Machine-learning estimates, not calculations

* Fm-3m Cu(100) on F-43m ScPdSb(110): ML-r2SCAN+rVV10 (remark: this method failed a lab check: work of separation) W<sub>sep</sub> 2.6 J/m2
* P63/mmc Be(10-10) on Pm-3m TbZn(100): ML-r2SCAN+rVV10 W<sub>sep</sub> 2.9 J/m2
* Im-3m V(100) on Pm-3m YbHg(110): ML-r2SCAN+rVV10 W<sub>sep</sub> 2.5 J/m2
* ZrIr<sub>3</sub> (111)/Ta<sub>2</sub>O<sub>5</sub> (100) interface: ML-r2SCAN+rVV10 (remark: this method failed a lab check: work of separation) W<sub>sep</sub> 1.9 J/m2
* R-3m HgIn(10-14) on Fm-3m Au(111): ML-r2SCAN+rVV10 W<sub>sep</sub> 1.8 J/m2
* Ni<sub>2</sub>Ge (100)/Nb<sub>3</sub>Si<sub>2</sub> (111) interface: ML-r2SCAN+rVV10 W<sub>sep</sub> 3.6 J/m2
* SnSe (100) (Pnma)/CuBSe<sub>2</sub> (110) interface: ML-r2SCAN+rVV10 W<sub>sep</sub> 0.3 J/m2
* R-3m Bi3Se4(0001) on Pm-3m HoTl(110): ML-r2SCAN+rVV10 W<sub>sep</sub> 1.8 J/m2
* As<sub>2</sub>Te<sub>3</sub> (001)/cubic CuI (110) interface: ML-r2SCAN+rVV10 W<sub>sep</sub> 0.2 J/m2
* Li<sub>2</sub>Se (111)/Bi<sub>2</sub>GeTe<sub>4</sub> (0001) interface: ML-r2SCAN+rVV10 W<sub>sep</sub> 0.3 J/m2
* AlSb (100)/ZnSe<sub>2</sub> (100) interface: ML-r2SCAN+rVV10 W<sub>sep</sub> 1.5 J/m2
* Sr<sub>2</sub>NI (11-20)/hexagonal CdS (10-10) interface: ML-r2SCAN+rVV10 W<sub>sep</sub> 0.8 J/m2
* Al (100)/LaOF (101) interface: ML-r2SCAN+rVV10 (remark: this method failed a lab check: work of separation) W<sub>sep</sub> 0.8 J/m2
* Os (0001) coating on Ni<sub>2</sub>Si (100): ML-r2SCAN+rVV10 (remark: this method has passed no lab check, and failed one on pairs that react) W<sub>sep</sub> 4.4 J/m2
* Os (10-10)/Cr<sub>3</sub>C (010) interface: ML-r2SCAN+rVV10 W<sub>sep</sub> 7.6 J/m2
* TaN (10-11) (P-6m2)/ZrSiO<sub>4</sub> (110) interface: ML-r2SCAN+rVV10 (remark: this method failed a lab check: work of separation) W<sub>sep</sub> 2.2 J/m2